compound, functional, dipole-induced potential shift at the interface [eV]
Pm-3m HoMg(110) on F-43m BAs(110), ML-r2SCAN+rVV10, -1.2